Machine-learning estimates, not calculations

compound & space group & case & theory & migration barrier [eV] \\
\hline
bulk 2H-tungsten disulfide & - & migration of the arsenic interstitial, q = -1 & surrogate HSE06 & 0.99 \\
C & Fd-3m & Ru migration by the interstitial mechanism, diamond-cubic, charge +2 & ML-predicted r2SCAN & 3.61 \\
4H-silicon carbide & - & migration of the nitrogen interstitial, q = +3 & ML-estimated r2SCAN & 1.59 \\
LaAlO3 & R-3c & As migration by the interstitial mechanism, rhombohedral, charge -1 & estimated r2SCAN & 0.96 \\
Si3N4 & P63/m & S migration by the interstitial mechanism, β-phase, charge +1 & surrogate r2SCAN & 0.7 \\
hcp titanium & - & V$_{\mathrm{Ti}}$-mediated Mn$_{\mathrm{Ti}}$ diffusion & ML-estimated r2SCAN & 0.71 \\
MgO & Fm-3m & Cu migration by the interstitial mechanism, rock-salt, charge 0 & estimated r2SCAN & 0.3 \\
Al (aluminum) & - & V$_{\mathrm{Al}}$-mediated As$_{\mathrm{Al}}$ diffusion & ML-predicted r2SCAN & 0.88 \\